Compound	Space group	System	Method	Remark	Result
melt-quenched amorphous Nb26Si16Sb36Te22	-	-	ML-r2SCAN with HSE06's shift	a learned potential made the glass; this method failed a lab check	estimated Tauc band gap 1.3 eV
BiO7Y3	Cmcm, #63	neutral vacant bismuth site, μ_Bi at the Bi-rich limit	ML-DFT (r2SCAN)	-	E_f 8.4 eV